Surrogate-model predictions

formula  theory  interfacial work of separation [J m⁻²]
Zr2InN(0001)/Cu3Sn(100) interface  ML-r²SCAN+rVV10  3.39